Estimates, from a fitted model

Columns: ML-estimated second-order elastic constant C12 [GPa]; ML-estimated melting temperature T_m [K]; ML-estimated bulk modulus [gigapascals]
Zn3YSrF11: 67, 1119, 80
Fe0.13Co0.87: 160, 1677, 180
Zn2Ge: 47, 789, 71
Fe0.5Co0.5CuO2: 100, 1510, 160
ordered Cs0.5Rb0.5H: 3.8, 713, 10
ZnY2: 38, 1236, 52
Ti2In2O7: 140, 1795, 210
Ta0.2Si0.8: 78, 1876, 160
Al2LuN2C: 110, 2291, 180
PtZn2I4Cl4: 10, 572, 16
MnPCu2: 80, 1227, 110
MnFeBaO6Sb: 110, 1652, 130
Zn0.3Hg0.7S: 52, 1209, 62
Pt2Sm2O7: 150, 2006, 210
Nb0.97Ho0.03V (Im-3m): 120, 2099, 160
Bi2Sn6SeS8: 24, 930, 33
FeY2O4: 110, 2127, 140
BaCrTeO6: 90, 1642, 90
SnHI (P4/nmm): 13, 415, 15
Ca0.081Mg0.069Al1.9Fe2.925Si2.7Ge0.3O12 (Ia-3d): 110, 1710, 180
B2Ni: 200, 1679, 240
Be15ScZr3: 31, 1863, 130
W3Mo2HfO14: 110, 1584, 140
K2BiAgF6: 34, 882, 41